A fitted model's guesses (not calculations):

ML-DFT (r2SCAN) run on SmRu3Zn [Pm-3m] finished: R(450 nm) = 58.5 %
ML-DFT (r2SCAN) run on Cu2IrPtY2 [F-43m] finished: R(450 nm) = 55.5 %
ML-DFT (r2SCAN) run on Al2Ca2Ni3 [C2/m] finished: R(450 nm) = 48.9 %
ML-DFT (r2SCAN) run on AuGa6Ni [Fmmm] finished: R(450 nm) = 69.6 %
ML-DFT (r2SCAN) run on CuHf4Ir5 [P4/mmm] finished: R(450 nm) = 44.6 %
ML-DFT (r2SCAN) run on LaRhGa2 [P21/m] finished: R(450 nm) = 50.7 %
ML-DFT (r2SCAN) run on Sc3HfGe4 [Cmmm] finished: R(450 nm) = 46.9 %
ML-DFT (r2SCAN) run on CoZn3Zr2 [R-3m] finished: R(450 nm) = 50.1 %
ML-DFT (r2SCAN) run on AuH4Rh5 [P4/mmm] finished: R(450 nm) = 55.5 %
ML-DFT (r2SCAN) run on Al2Rh3Zr [P4/mmm] finished: R(450 nm) = 47.8 %
ML-DFT (r2SCAN) run on Hg5Zr [P-6] finished: R(450 nm) = 59.7 %
ML-DFT (r2SCAN) run on Fe6Mg2Sc4Sr3 [P3m1] finished: R(450 nm) = 49.9 %
ML-DFT (r2SCAN) run on Hf2MoRu5B2 [P4/mbm] finished: R(450 nm) = 56.9 %
ML-DFT (r2SCAN) run on Ca2In2Ir [P4/mbm] finished: R(450 nm) = 48.5 %
ML-DFT (r2SCAN) run on Er8Ge12Ho4Nb6Si3 [Pnma] finished: R(450 nm) = 45.6 %
ML-DFT (r2SCAN) run on Ca9Sc4Sr3 [Pca21] finished: R(450 nm) = 56.5 %
ML-r²SCAN+rVV10 run on Mg3SbTe2 [P63/mmc] finished: R(450 nm) = 32.2 %
ML-DFT (r2SCAN) run on Co4Ga2O [P42/mnm] finished: R(450 nm) = 49.8 %
ML-DFT (r2SCAN) run on AgAlMg [Imma] finished: R(450 nm) = 73.4 %
ML-DFT (r2SCAN) run on AuRu2Y3 [P4/mmm] finished: R(450 nm) = 41.6 %
ML-DFT (r2SCAN) run on AlAuHf [P-62m] finished: R(450 nm) = 51.9 %
ML-DFT (r2SCAN) run on LaNb [Cmcm] finished: R(450 nm) = 60.7 %
ML-DFT (r2SCAN) run on GaPd2Sr2Zn [Ibam] finished: R(450 nm) = 51.4 %
ML-DFT (r2SCAN) run on In4MgZr5 [P4/mmm] finished: R(450 nm) = 46.4 %